Values estimated by a neural network for known or invented materials

When triclinic Ti7ThO16 in P1, #1 is calculated with ML-r2SCAN, the modulus of elasticity in tension is 180 GPa.

We ran ML-r2SCAN on orthorhombic Au2Pt3Hf in Cmmm, #65 and found that its modulus of elasticity in tension is 177 GPa.

When rhombohedral Ru2Ni2FeNbBa2O12 in R3, #146 is calculated with ML-r²SCAN+U, the modulus of elasticity in tension is 159 GPa.

When Pt2RuAl in P4/mmm is calculated with ML-r2SCAN, the modulus of elasticity in tension is 324 GPa.

We ran ML-r²SCAN+rVV10 on AlZr6N4 in Cmcm and found that its modulus of elasticity in tension is 282 GPa.

We ran ML-r²SCAN+rVV10 on monoclinic Nb4SrGeS12 in C2/m, #12 and found that its modulus of elasticity in tension is 47.5 GPa.

We ran ML-r2SCAN on tetragonal SnFe2Zr2 in P4/mbm, #127 and found that its modulus of elasticity in tension is 141 GPa.

We ran ML-r2SCAN on orthorhombic AgRe6W in Pbcn, #60 and found that its modulus of elasticity in tension is 380 GPa.

When triclinic Mo2AlO4 in P-1, #2 is calculated with ML-r²SCAN+rVV10, the modulus of elasticity in tension is 222 GPa.

When trigonal YS2Li in P-3m1, #164 is calculated with ML-r²SCAN+rVV10, the modulus of elasticity in tension is 75 GPa.

We ran ML-r2SCAN on tetragonal Rh5HfY4 in P4/mmm, #123 and found that its modulus of elasticity in tension is 102 GPa.

We ran ML-PBEsol on orthorhombic SnNb3Mn5B in C2221, #20 and found that its modulus of elasticity in tension is 256 GPa.

We ran ML-r²SCAN+rVV10 on La3GeI3 in I4132 and found that its modulus of elasticity in tension is 46.1 GPa.

We ran ML-r²SCAN+rVV10 on orthorhombic In2Ce2CdSe7 in Pbam, #55 and found that its modulus of elasticity in tension is 71 GPa.

We ran ML-r2SCAN on hexagonal Au2SnAg2ZnLa10 in P-62m, #189 and found that its modulus of elasticity in tension is 35.3 GPa.

When orthorhombic Ru2ScPrO7 in Imma, #74 is calculated with ML-r2SCAN, the modulus of elasticity in tension is 237 GPa.

When monoclinic Sr2Nb2P2Au2O15 in C2, #5 is calculated with ML-r2SCAN, the modulus of elasticity in tension is 85 GPa.

When LaMg2In3 in P63/mmc is calculated with ML-r2SCAN, the modulus of elasticity in tension is 52 GPa.

We ran ML-r2SCAN on orthorhombic Sn2Ga2S5 in Pna21, #33 and found that its modulus of elasticity in tension is 39.9 GPa.

When tetragonal Co2NbLaTe2 in P-4m2, #115 is calculated with ML-r2SCAN, the modulus of elasticity in tension is 122 GPa.

When triclinic GaAlSc3Y3Se12 in P-1, #2 is calculated with ML-r2SCAN, the modulus of elasticity in tension is 63 GPa.

When tetragonal Ga2RhZnLa in P4/nmm, #129 is calculated with ML-LDA, the modulus of elasticity in tension is 108 GPa.

We ran ML-r2SCAN on rhombohedral SnZrTe3 in R-3, #148 and found that its modulus of elasticity in tension is 32.2 GPa.

When triclinic CdZn14Mg2Gd2Se20 in P-1, #2 is calculated with ML-r2SCAN, the modulus of elasticity in tension is 67 GPa.

When cubic Au24Ta4Al4Sr4Ba3Rb in P-43m, #215 is calculated with ML-r2SCAN, the modulus of elasticity in tension is 78 GPa.

When Na3CrTi2S6 in C2/m is calculated with ML-r2SCAN, the modulus of elasticity in tension is 95 GPa.

We ran ML-r2SCAN on Na6MgCd8Al8P16 in P-1 and found that its modulus of elasticity in tension is 72 GPa.

When triclinic W2LiO4IBr4 in P-1, #2 is calculated with ML-r²SCAN+rVV10, the modulus of elasticity in tension is 35.5 GPa.

We ran ML-r2SCAN on tetragonal PdK3Br5 in P4/mbm, #127 and found that its modulus of elasticity in tension is 19.0 GPa.

When Na2Hf14N13 in I41/amd is calculated with ML-r2SCAN, the modulus of elasticity in tension is 309 GPa.

We ran ML-r2SCAN on hexagonal PdTi2As2 in P63/mmc, #194 and found that its modulus of elasticity in tension is 86 GPa.

When rhombohedral Pt8YLa3 in R3m, #160 is calculated with ML-r2SCAN, the modulus of elasticity in tension is 167 GPa.